{"compound": "La2ZnBi4Te4S6", "space_group": "P2_1/c", "method": "ML-r²SCAN shifted to the HSE06 gap", "E_onset (direct absorption, α = 10/μm) [eV]": 2.04}